Sr8CeZr7O24 (space group P-1) by ML-PBEsol+U => ε_inf 4.65